Estimates from a network trained on simulations for materials that may not exist (not simulated directly).

## Y2HfZr2ScTiBi7 [P1]
ML-r2SCAN+rVV10 results
colour CIELAB (L*): 73.9

## TiIr9Zn2 [P4/mmm]
ML-r2SCAN meta-GGA results
colour CIELAB (L*): 85.8